A fitted model's guesses for possibly hypothetical materials (not calculations):

We ran ML-r²SCAN+rVV10 on amorphous Ge49Ti44Ta7 oxide (remark: a learned potential made the glass) and found that its formation energy is -2.5 eV/atom.
When MnOsAl3 in I4mm is calculated with ML-r2SCAN meta-GGA, the E_form is -0.4 eV/atom.
We ran ML-r2SCAN meta-GGA on Hf₁₃Mg₂Sc₂Cu₆Os₃ in No. 186 and found that its free-carrier plasma frequency is 1.7 eV.
We ran ML-HSE06 hybrid DFT on Ag₂PuI₄Br₂ in No. 12 and found that its predicted band gap is 1.0 eV.
We ran ML-r²SCAN+rVV10 on K2SnI6 in Fm-3m and found that its predicted band gap is 0.2 eV.
When Sc2ZrPt3 in Cmmm is calculated with ML-r2SCAN meta-GGA, the free-carrier plasma frequency is 6.0 eV.
We ran ML-HSE06+SOC on MgSe/In₀.₇₅Ga₀.₂₅As₀.₃₇₅P₀.₆₂₅, (001) orientation, at the in-plane lattice constant of GaAs (remark: this method failed a lab check) and found that its electron barrier from the first layer into the second layer is -0.7 eV.
When HfW2 on InP(110) is calculated with ML-r2SCAN meta-GGA, the γ_int is 0.2 J m⁻².
When Y substituting for Sr (YSr) in Sr₂MgTeO₆ in No. 12 (in the growth that favours it most) is calculated with ML-r²SCAN with HSE06 band edges (remark: further charges may be stable), the formation energy with the Fermi level at midgap is 0.4 eV.
When a (100) slab of Sr₂Bi₂ZnSi₃O₁₂ in No. 8 is calculated with ML-r2SCAN meta-GGA, the surface energy γ is 0.9 J m⁻².
We ran ML-r²SCAN+U on Rb2Sc2SnSi5O16 in P1 and found that its elastic shear modulus is 48 GPa.
We ran ML-r2SCAN meta-GGA on PdSb on amorphous ZrO2 with 4.5 O/nm² between them (remark: a learned potential made the glass) and found that its unrelaxed work of adhesion is 2.2 J m⁻².
When In0.875Ga0.125As/GaAs on In0.3125Ga0.6875As(110) is calculated with ML-HSE06+SOC (remark: this method failed a lab check), the electron barrier from the first layer into the second layer is 0.2 eV.
When Ho₂Hf₂O₇ in No. 15 is calculated with ML-r2SCAN meta-GGA, the optical permittivity ε_opt is 3.8.
We ran ML-r²SCAN+rVV10 on a dilute Y solute in Sb in No. 166 and found that its heat of solution with respect to the pure elemental solute is -1.1 eV.
When KRbCdPtS₃ in No. 44 is calculated with ML-r2SCAN meta-GGA, the predicted band gap is 1.7 eV.
We ran ML-GGA-PBEsol on a (101̄1) slab of Cu₅Sb₂ in No. 166 and found that its E_vac − EF is 4.6 eV.
We ran ML-r2SCAN meta-GGA on a neutral In vacancy in La7In3N2 in Cmmm (In-rich) and found that its E_f is 2.5 eV.
We ran ML-r2SCAN meta-GGA on Bi3Au on amorphous ZrO2 (remark: a learned potential made the glass) and found that its unrelaxed work of adhesion is 0.2 J m⁻².
We ran ML-r²SCAN+U+rVV10 on P₆O₁₁ in No. 2 and found that its predicted band gap is 4.5 eV.
When YRu2Zn20 in Fd-3m is calculated with ML-r2SCAN meta-GGA, the compression modulus is 110 GPa.
We ran ML-r2SCAN meta-GGA on a (202̄1) slab of Hf₂CrMo₃ in No. 194 and found that its surface energy γ is 2.7 J m⁻².
When Rb₂ZrTe₃O₁₂ in No. 166 is calculated with ML-r2SCAN meta-GGA, the ion-clamped dielectric constant (r²SCAN) is 3.6.
We ran ML-r²SCAN+D4 on a (001) slab of BiScSe₃ in No. 11 and found that its IP is 5.9 eV.